Properties predicted by machine learning for possibly hypothetical materials (not first-principles results)

| formula | space group | method | result |
|---|---|---|---|
| As2 Mg5 N8 Y2 | Pbcm | ML-DFT-r2SCAN | hole mass 1.41 m_e |
| Ag1 Hf1 Mg9 Y3 | P3m1 | ML-DFT-r2SCAN | energy of formation -0.05 eV/atom |
| RbLiY2O4 | Cmcm | ML-DFT-HSE06 | predicted band gap 5.29 eV |
| yttrium(III) sulfide | P2_1/m | ML-DFT-r2SCAN | electronic permittivity by r2SCAN 5.89 |